Estimates from a network trained on simulations

formula, space group, functional, ε(0)
BeMgSi2As4, I-4, ML-r2SCAN, 11.1